ML-r2SCAN meta-GGA predicts that Si<sub>6</sub>AuGa<sub>2</sub> (P-62m, No. 189) has a R(550 nm) of 52.8 %.
ML-r2SCAN+rVV10 predicts that Cs<sub>3</sub>Cu<sub>7</sub>Sn<sub>24</sub>Pd<sub>14</sub> (Pnma, No. 62) has a formation energy E<sub>f</sub> calculated with spin–orbit coupling (SOC) of -0.30 eV/atom.
ML-r2SCAN meta-GGA gives Ba<sub>5</sub>Zn<sub>3</sub>Ni<sub>3</sub>Bi<sub>6</sub>As<sub>4</sub> (I4/mmm, No. 139) an absorptive part of the interband relative permittivity at 3 eV of 10.1.
ML-HSE06 hybrid DFT predicts that NaDyCdWO6 (P21) has a sub-bandgap reflectance of 0.113.